Formula; Space group; System; Method; Remark; Result
Au3Hf in contact with a-HfO2; -; -; ML-r2SCAN; "a learned potential made the glass; this method failed a lab check"; effective work function 3.90 eV
La2SnHfO7; C2; vacancy on the Hf sublattice (VHf), in the growth that favours it most; ML-r2SCAN with HSE06 band edges; further charges may be stable; formation energy (EF = Eg/2) 3.30 eV